Machine-learning estimates for known or invented materials.

When ZnCdH18C30N8 (space group Pmm2, #25) is calculated with ML-HSE06 with spin-orbit coupling where it matters, over all directions, the conduction-band effective mass is 1.63 mₑ. When CoF3 (space group Im-3) is calculated with ML-r2SCAN meta-GGA (remark: without LO-TO splitting), the highest optical phonon frequency at Γ is 606 cm-1. We ran ML-HSE06 + SOC on AlSb/In0.375Al0.625As on GaSb(001) (remark: this method failed a lab check) and found that its band offset VBM(AlSb) − VBM(In0.375Al0.625As) is 0.32 eV. When Cr2Cu (space group I4/mmm) is calculated with ML-r2SCAN meta-GGA, the incompressibility is 117 GPa.